README: all listed values are machine-learned estimates of what the stated method would give and should not be cited as calculations or measurements. Some random noise has been added.

Result for one chlorine atom in an interstitial position trapped by a cluster of three Ga substituted next to a vacancy in germanium (Ge), ML-DFT-HSE06 level, capture energy (drop in energy on adding one neutral interstitial to the neutral cluster): 4.2 eV.
Within the ML-DFT-HSE06 approximation, the binding energy (energy cost of separating the pair) for neutral defects for Be on Si's site next to interstitial Nb in diamond cubic Si (Fd-3m) takes the value about 2.18 eV.
At the ML-DFT-HSE06 level, the incremental binding energy (separate cluster and interstitial minus the combined complex, all neutral) for iron at an interstitial site held at a vacancy whose nearest neighbours include two Mg in diamond cubic Si is 2.04 eV.
For the relaxed separation work of a layer of Mo (110) on a substrate of Mo$_2$N (001) (anti-anatase structure) with an amount of titanium equivalent to 0.12 ML sandwiched between them (remark: this method has passed no lab check, and failed one on pairs that react), ML-r2SCAN+rVV10 yields 3.96 J/m².
[ML-DFT-HSE06] The binding energy E_b for neutral pair from neutral constituents (> 0 is attractive) for the Au_Ge-Cd_Ge complex in zinc-blende SiGe (an ordered alloy) is 0.35 eV.
Q: What is the ML-DFT-r2SCAN segregation energy per atom (most stable interface position minus a position inside the semiconductor) for arsenic occupying one Si site located at the Si (111)/La (fcc) boundary (remark: an idealized interface)? A: -0.61 eV.
[ML-DFT-r2SCAN] The dopant segregation energy (best interface site relative to the semiconductor interior, negative if the interface is preferred) for aluminum at an interstitial site at the boundary between Ge (111) and a film of TiGe$_2$ (remark: an idealized interface) is -2.9 eV.
The table lists the ML-DFT-r2SCAN segregation energy (minimum dopant energy over interface sites minus its energy within the semiconductor) for the amorphous TaYO$_4$/Si (001) heterointerface hosting tellurium at a site normally held by Si (remark: an idealized interface; a learned potential made the glass) as -1.5 eV.
Evaluating the binding energy of the complex (neutral defects, positive means attraction) for the Cu-Al pair (Cu_i–Al_i) in elemental silicon with ML-DFT-HSE06 gives about 0.26 eV.
Note on the Ti$_3$Pt$_5$ (relaxed from COD 1522192)/Si (110) interface with a single iron interstitial (remark: an idealized interface): dopant segregation energy with ML-DFT-r2SCAN is -2.0 eV.
Here the association energy for neutral pair from neutral constituents (isolated defects minus complex) for an Au_{i}-Fe_{Ge} pair in zinc-blende Si0.5Ge0.5 (F-43m, an ordered alloy) is given by ML-DFT-HSE06 as 1.5 eV.
What does ML-DFT-HSE06 give for the overall binding energy of a single C3GaV defect in diamond cubic Si (Fd-3m) (remark: all defects neutral)? 2.6 eV.
Evaluating the relaxed work of adhesion for a layer of Pt (111) on a substrate of WO$_3$ (010) (monoclinic tungsten trioxide structure) with 2.7 manganese atoms per square nanometre sandwiched between them (remark: this method failed a lab check: a work of adhesion's change between two substrates) with ML-r2SCAN+rVV10 gives 0.9 J/m².
The ML-DFT-r2SCAN value of the bulk-to-interface segregation energy for arsenic at a site normally held by Ge located at the Ge (001)/Ru (hcp) boundary (remark: an idealized interface) is about -1.52 eV.
We consider the defect in Ge made by adding one hafnium atom in an interstitial position to a vacancy whose nearest neighbours include one Mg, for which the ML-DFT-HSE06 interstitial trapping energy (energy before capture minus energy after, neutral charge states throughout) is 2.4 eV.
